Estimates, from a fitted model

For each compound: ML-estimated nanoindentation hardness [GPa]; ML-estimated thermal conductivity [W/mK]
Rh₀.₃₅Ru₀.₆₅ = 2.79, 89
Pr₇TmO₁₂ = 7.2, 2.17
SrNiCuS3 = 2.43, 1.25
La₁₆.₈Nd₄.₂Fe₈Sb₇C₁₂ = 4.40, 1.39
ZnMg3N = 6.8, 25.2
Sr₆O₃N₅ = 5.1, 2.41
V3.31Ge0.69 = 7.7, 12.8
EuGdNiS₃ = 2.58, 1.33
Cd₃S₂Cl₂ = 0.75, 1.10
BeSnP₂ = 8.1, 19.3
Nd3Al5O12 = 15.1, 8.3
YTaVGa = 5.8, 9.8
Zr₄.₂V₀.₈Si₃ = 12.7, 18.3
Ag₀.₉Au₀.₁ = 1.69, 294
Ti3C2N = 29.9, 45.3
As₂Au = 4.77, 15.0